Calculated results with some random noise added

Q: What does approximate HSE06 give for a nearest-neighbor pair of interstitial oxygen and a Ge_Si substitution in alpha-quartz SiO2?
A: The energy released by the reaction Ge_Si(0) + O_i(-2) → Ge_Si–O_i(-2) is 0.66 eV.

Q: What does approximate HSE06 give for P on Ge's site next to a vacancy of Ge in diamond-cubic Ge (Fd-3m)?
A: The complex binding energy for total charge -1 is 1.01 eV.

Q: What does approximate HSE06 give for magnesium at a hafnium site next to titanium on the hafnium site in ferroelectric orthorhombic HfO2 (remark: the host may rearrange around Mg_Hf–Ti_Hf(0); the host may rearrange around Mg_Hf(0))?
A: The binding energy for all-neutral constituents is 1.63 eV.

Q: What does approximate HSE06 give for the In_Ga substitutional defect adjacent to the Cu_Ga substitutional defect in zinc-blende GaAs?
A: The binding energy, neutral complex from neutral partners is -0.21 eV.

Q: What does approximate HSE06 give for a complex of substitutional B on the Al site and the Be_Al substitutional defect at nearest-neighbour separation in 2H-AlN?
A: The (0/-1) level measured from the valence band maximum is 1.1 eV.

Q: What does approximate HSE06 give for the first-neighbour pair formed by substitutional B on the Si site and an interstitial Ni atom in diamond cubic Si (Fd-3m)?
A: The binding energy (Fermi level at the valence band's top) is 0.93 eV.

Task: estimate the approximate HSE06 result for the 1NN complex of Ti occupying one Si site with a vacancy left by a missing C atom in 4H-SiC.
Answer: ε(+2/+1) − E_V 0.45 eV

Task: estimate the approximate HSE06 result for a nearest-neighbor pair of oxygen substituting for selenium and an oxygen atom occupying a selenium site in 2H-WSe2.
Answer: binding energy (positive if they attract) (O_Se(0) + O_Se(0) → O_Se–O_Se(0)) 0.16 eV

Q: What does approximate HSE06 give for a complex of a boron atom occupying a beryllium site and the oxygen vacancy in wurtzite BeO (P63mc) (remark: B_Be–v_O(-5) can rearrange into a lower defect; B_Be–v_O(-5) is lower with its parts further apart; some electrons of B_Be–v_O(-5) may be the host's own; B_Be–v_O(-5) may not be converged; B_Be–v_O can rearrange into a lower defect; B_Be(-4) can rearrange into a lower defect; B_Be(-4) may not be converged; some electrons of v_O(-4) may be the host's own; v_O(-4) has rearranged away from the named sites; v_O(-4) may not be converged; the host may rearrange around v_O(-4))?
A: The complex binding energy with E_F at the conduction band's bottom is -2.2 eV.

Task: estimate the approximate HSE06 result for Mg in place of one Si atom paired with a N vacancy in β-Si3N4.
Answer: ε(-2/-3) − E_V 4.81 eV

Q: What does approximate HSE06 give for P on Te's site next to a vacancy of Te in zinc-blende ZnTe (remark: the host may rearrange around P_Te–v_Te(-1); P_Te–v_Te can rearrange into a lower defect)?
A: The transition level below conduction band (+1/-1) is 0.88 eV.

Task: estimate the approximate HSE06 result for the Ca_La-H_i pair in rhombohedral LaAlO3.
Answer: stabilization energy of the pair in Ca_La(-1) + H_i(-1) → Ca_La–H_i(-2) 0.24 eV

Task: estimate the approximate HSE06 result for the nearest-neighbour configuration of F substituting for O and the Al-on-Ge substitution in quartz-type GeO2.
Answer: binding energy (positive if they attract) (Al_Ge(-1) + F_O(+1) → Al_Ge–F_O(0)) 1.91 eV

Q: What does approximate HSE06 give for a complex of the cadmium vacancy and a H_i interstitial in zinc-blende CdTe?
A: The stabilization energy of the pair in v_Cd(-2) + H_i(+1) → v_Cd–H_i(-1) is 1.63 eV.

Q: What does approximate r2SCAN give for Mn substituting Nb and migrating via a Nb vacancy in Nb (Im-3m) (bcc)?
A: The migration energy (in all three dimensions) is 0.77 eV.

Q: What does approximate HSE06 give for the B_Si-Y_Hf pair in HfSiO4 (I41/amd)?
A: The binding energy (positive if they attract) (B_Si(+1) + Y_Hf(-1) → B_Si–Y_Hf(0)) is 1.34 eV.